Predictions of a model fitted to DFT for possibly hypothetical materials (not simulated directly):

## TeV2O6 (P-1, no. 2)
ML-r²SCAN+U results
hole effective mass: 3.0 m0

## cubic strontium magnesium molybdate
ML-r²SCAN results
hole effective mass: 1.9 m0

## W2Li3BrO10 (R-3c, no. 167)
ML-r²SCAN results
hole effective mass: 5 m0

## Ti5Mn2Sn2GeO18 (P63)
ML-r²SCAN+U results
hole effective mass: 16 m0